# Learned estimates of DFT results for materials that may not exist

According to ML-HSE06, on the structure from r²SCAN+U, of the electrons alone, at long wavelengths, NpMoO6 [Pc] has an index of refraction of 2.01.
According to ML-DFT-HSE06, H6 N1 O4 V1 [C2/c] has an index of refraction of 1.68.